Crystal & Symmetry & Functional & Energy separation between the two highest valence bands [eV] \\
\hline
lithium thallium bromide Li₃TlBr₆ & R3, rhombohedral & ML-r²SCAN & 0.007 \\
KYOS & Pcca, orthorhombic & ML-r²SCAN & 0.005 \\
potassium indium antimonide KInSb₄ & P2₁/m, monoclinic & ML-r²SCAN & 0.196 \\
ordered Mg₀.₂Cd₀.₈Se & R3m, rhombohedral & ML-r2SCAN+rVV10 & 0.000 \\